Estimated by a model fitted to DFT

Compound & Functional & Remark & Work of separation per unit area [J m⁻²] \\
\hline
Ag$_{2}$BaGeS$_{4}$ (001) (I$\bar{4}$2m) with a Rb$_{2}$SnCl$_{6}$ (100) (Fm$\bar{3}$m) overlayer & ML-estimated r2SCAN+rVV10 & - & 0.26 \\
Fm-3m ZrC(100) on Pm-3m ScPt(110) & ML-estimated r2SCAN+rVV10 & - & 2.18 \\
LiO (10$\bar{1}$2) (P6$_{3}$/mmc) with a NbRu (101) (P4/mmm) overlayer & ML-estimated r2SCAN+rVV10 & this method failed a lab check: work of separation & 7.08 \\
Fd-3m LaPt2(110) on Cmcm Sr2Ta2O7(010) & ML-estimated r2SCAN+rVV10 & this method failed a lab check: work of separation & 1.38 \\